These calculated values have been blurred a little, so none is exact

| crystal | space group | case | theory | binding energy of the complex (isolated defects minus complex) for C_O^-2 + Si_Hf^0 ⇌ (C_O–Si_Hf)^-2 [eV] |
|---|---|---|---|---|
| o-HfO2 | #29 | pair made of a C substitutional on O and a Si substitutional on Hf | approximate HSE06 | 0.83 |